None of the values below was calculated or measured; each is a machine-learned estimate of what the named method would yield. Some random noise has been added.

In the estimated r2SCAN description of an overlayer of lead (111) on Al-ended Ti2AlC (0001) with 8.3 atoms/nm² of O at the buried interface (remark: not checked against measurements), the interfacial work of separation is 0.5 J/m^2.
In estimated r2SCAN+rVV10, the relaxed adhesion energy (work per area to split the interface, minimized over which surface keeps the impurity) associated with the potassium (110)/Ti-ended Ti2AlN (0001) stack with 6.1 atoms/nm² of C between the layers (remark: this method has passed no lab check, and failed one on pairs that react) is 1.43 J/m^2.
The complex binding energy for neutral pair from neutral constituents (positive means attraction) for Nb on Ti's site next to interstitial Cr in rutile TiO2 (P42/mnm), according to estimated HSE06, is about -0.26 eV.
System: In substituting for Si placed at the PtGa2-on-SiGe (110) interface (remark: an idealized interface); functional: estimated r2SCAN; segregation energy (negative when the best interface site is more stable than a site inside the semiconductor): -1.30 eV.
Estimated complex binding energy for neutral defects (positive = bound) for Ge-site Au adjacent to Si-site Al in zinc-blende SiGe (F-43m, atomically ordered alloy) (estimated HSE06): about 0.4 eV.
Entry for the ScPt3/silicon (111) heterointerface hosting an extra Au atom between lattice sites (remark: an idealized interface): estimated r2SCAN bulk-to-interface segregation energy = about -1.6 eV.
Modelling osmium dioxide (110) covered first with N at an areal density of 5.0 nm^-2 and then with titanium nitride (001) (remark: not checked against measurements) with estimated r2SCAN, one finds that the relaxed separation work is 1.78 J/m^2.
Modelling Cu on Mg's site next to interstitial Hf in MgO (Fm-3m) with estimated HSE06, one finds that the Eb (energy cost of separating the pair) for neutral defects is 8.6 eV.
At the estimated HSE06 level, the interstitial binding energy (relative to the existing neutral cluster and a distant neutral interstitial, positive if bound) for one N atom in an interstitial position bound to the vacancy-dopant cluster BV in diamond-cubic Ge (Fd-3m) is 3.48 eV.
The estimated r2SCAN data give the film-substrate work of separation (including relaxation, with the impurity remaining on the surface where it is more stable) for magnesium oxide (110) covered first with Mn impurities at 4.6e14 cm⁻² and then with platinum (111) (remark: not checked against measurements) as 2.1 J/m^2.
What does estimated r2SCAN give for the interfacial dopant segregation energy of Fe at an interstitial site placed at the lutetium-on-silicon (110) interface (remark: an idealized interface)? -3.2 eV.
When Ba on Si's site next to Ba on Si's site in zinc-blende SiGe (F-43m, an ordered alloy) is treated with estimated HSE06, the binding energy for neutral defects (positive means attraction) is 1.5 eV.
If you need the relaxed separation energy per unit area for CuPd (110) on dimolybdenum nitride (001) with Al at 11.1 atoms per nm² where the two meet (remark: this method has passed no lab check, and failed one on pairs that react), estimated r2SCAN+rVV10 gives 3.8 J/m^2.
The binding energy (positive if they attract) (between neutral defects) that estimated HSE06 assigns to a platinum–bismuth defect pair (PtSi–BiGe) in zinc-blende Si0.5Ge0.5 (ordered alloy phase) is about 1.65 eV.
Estimated relaxed work of separation (cost per unit area of detaching the film, with the impurity on the more favourable face) for indium (101) bonded to lithium fluoride (001) with 5.4 atoms/nm² of S in between (remark: this method failed a lab check: a work of adhesion's change between two substrates) (estimated r2SCAN+rVV10): about 0.4 J/m^2.
Entry for the C_i–Pd_i complex in wurtzite AlN: estimated HSE06 complex binding energy for neutral defects (isolated defects minus complex) = 3.8 eV.
